Nd2CoMnO6 in C2/m by ML-r2SCAN+U → hole mass 1.18 m_e
monolayer PbI2 on ZrSiTe by ML-r2SCAN+rVV10 → unrelaxed work of separation 0.19 J/m²